{"formula": "In0.75Al0.25As/In0.4375Al0.5625As0.5Sb0.5 on Zn0.75Mg0.25S(001)", "xc": "ML-HSE06 + spin-orbit coupling", "remark": "this method failed a lab check", "VBM of the first layer relative to the second layer [eV]": -0.45}
{"formula": "SrAlAsO6", "sg": "P-31c", "xc": "ML-r2SCAN meta-GGA", "CBM effective mass [m_e]": 1.29}
{"formula": "Sm2ZnSi3Bi2O13", "sg": "P21/m", "xc": "ML-r2SCAN meta-GGA", "optical permittivity ε_opt": 3.79}
{"formula": "film of Au (111) on Si-terminated La2SiO5 (010)", "xc": "ML-r2SCAN+rVV10", "remark": "this method failed a lab check", "ideal work of separation [J/m2]": 0.66}